La2MgZrSc8In9 (C2/m) by ML-r2SCAN -> colour CIELAB (L*) 78.1
AlLa3N (Pm-3m) by ML-r²SCAN+rVV10 -> colour CIELAB (L*) 79.9